Estimated by a model fitted to DFT

crystal	space group	system	method	migration barrier [eV]
wurtzite BeO	-	Nb hopping between interstitial positions, 2+ charge state	ML-estimated HSE06 hybrid DFT	2.04
bixbyite In2O3	-	migration of the P_O–V_O pair, 1+ charge state	surrogate HSE06 hybrid DFT	2.34
anatase TiO2	-	Si hopping between interstitial positions, 2+ charge state	surrogate HSE06 hybrid DFT	1.38
AlN	P63mc	Re migration by the vacancy mechanism, wurtzite, on Al's site, paired with a vacancy of Al, charge +1	ML-predicted r2SCAN meta-GGA	3.22
3C-SiC	-	migration of the Y_Si–V_Si pair, 3+ charge state	ML-predicted r2SCAN meta-GGA	5.68
ZrN	Fm-3m	Nb migration by the vacancy mechanism, rock-salt, on Zr's site, paired with a vacancy of Zr	ML-estimated r2SCAN meta-GGA	4.43
fluorite-type CaF2	-	Re hopping between interstitial positions, 1+ charge state	ML-predicted r2SCAN meta-GGA	2.05
fcc Au	-	migration of the Fe_Au–V_Au pair	estimated r2SCAN meta-GGA	0.63
diamond-cubic Si	-	migration of the Nb_Si–V_Si pair, 1- charge state	ML-predicted r2SCAN meta-GGA	2.06
zincblende AlAs	-	Sb hopping between interstitial positions, 1- charge state	surrogate HSE06 hybrid DFT	0.96
bixbyite Y2O3	-	migration of the W_Y–V_Y pair, neutral charge state	surrogate HSE06 hybrid DFT	3.32
YF3	Pnma	Ca migration by the interstitial mechanism, orthorhombic, charge +2	ML-r2SCAN meta-GGA	1.59
tetragonal ZrO2	-	migration of the Mo_Zr–V_Zr pair, 2- charge state	ML-r2SCAN meta-GGA	3.35
diamond-cubic C	-	Zn hopping between interstitial positions, neutral charge state	ML-predicted HSE06 hybrid DFT	1.24
zircon-type ZrSiO4	-	Y hopping between interstitial positions, 3+ charge state	estimated r2SCAN meta-GGA	0.81
InGaAs2	P-4m2	I migration by the vacancy mechanism, ordered zinc-blende, on As's site, paired with a vacancy of As, charge +3	surrogate r2SCAN meta-GGA	2.48
rhombohedral YOF	-	Si hopping between interstitial positions, 4+ charge state	ML-predicted r2SCAN meta-GGA	2.2
bulk 2H-MoS2	-	Cl hopping between interstitial positions, 1- charge state	ML-estimated r2SCAN meta-GGA	1.01
wurtzite GaN	-	Zr hopping between interstitial positions, 4+ charge state	estimated r2SCAN meta-GGA	1.71
garnet Y3Al5O12	-	migration of the S_O–V_O pair, 2+ charge state	surrogate r2SCAN meta-GGA	1.72
Ga2O3	C2/m	Zn migration by the vacancy mechanism, β-phase, on Ga's site, paired with a vacancy of Ga, charge -3	surrogate r2SCAN meta-GGA	2.08
hexagonal BN	-	Ru hopping between interstitial positions, 2+ charge state	ML-estimated HSE06 hybrid DFT	0.85
zircon-type HfSiO4	-	As hopping between interstitial positions, neutral charge state	estimated r2SCAN meta-GGA	0.5
zincblende GaAs	-	C hopping between interstitial positions, 2+ charge state	surrogate HSE06 hybrid DFT	0.98